| Compound | Symmetry | Theory | Remark | Result |
|---|---|---|---|---|
| NbS2/monolayer WS2 junction | - | ML-r2SCAN+rVV10 with HSE06 band edges | this method failed a lab check | E_c − E_F at the interface 1.98 eV |
| cubic Hf6Ir7Al16(100) surface | Fm-3m, #225 | ML-DFT-r2SCAN | - | surface energy per unit area 2.10 J/m² |